At the ML-DFT (r2SCAN) level, the amorphous SiO2/HfO2 interface modified by an oxide layer of 75 at.% Pa and 25 at.% V on a cation basis (remark: a learned potential made the glass; this method failed a lab check; the HfO2 is largely crystalline) shows a threshold shift of -0.26 V.

At the ML-DFT (r2SCAN) level, the amorphous SiO2/HfO2 interface modified by an oxide layer of 75 at.% Dy and 25 at.% Ce on a cation basis (remark: a learned potential made the glass; this method failed a lab check; the HfO2 is largely crystalline) shows a threshold shift of -0.44 V.

At the ML-DFT (r2SCAN) level, the amorphous SiO2/HfO2 interface modified by an oxide layer of 75 at.% Ta and 25 at.% U on a cation basis (remark: a learned potential made the glass; this method failed a lab check; the HfO2 is largely crystalline) shows a threshold shift of -0.27 V.

At the ML-DFT (r2SCAN) level, amorphous SiO2/HfO2 with an oxide layer of 50% Ba and 50% Sr (remark: a learned potential made the glass; this method failed a lab check; the HfO2 is largely crystalline) shows a threshold shift of -1.29 V.

At the ML-DFT (r2SCAN) level, the amorphous SiO2/HfO2 interface modified by an oxide layer of 50 at.% Cs and 50 at.% Sn on a cation basis (remark: a learned potential made the glass; this method failed a lab check; the HfO2 is largely crystalline) shows a threshold shift of -1.17 V.

According to ML-DFT (r2SCAN), the amorphous SiO2/HfO2 interface modified by an oxide layer of 50 at.% Lu and 50 at.% Ta on a cation basis (remark: a learned potential made the glass; this method failed a lab check; the HfO2 is largely crystalline) has a threshold shift of -0.08 V.

According to ML-DFT (r2SCAN), a stack with Al oxide between amorphous SiO2 and amorphous HfO2 at a coverage of 3.6×10¹⁴ cations/cm² (remark: a learned potential made the glass; this method failed a lab check; the HfO2 is largely crystalline) has a threshold shift of 0.20 V.

According to ML-DFT (r2SCAN), amorphous SiO2/HfO2 with an oxide layer of 75% Ba and 25% Tb (remark: a learned potential made the glass; this method failed a lab check; the HfO2 is largely crystalline) has a threshold shift of -1.16 V.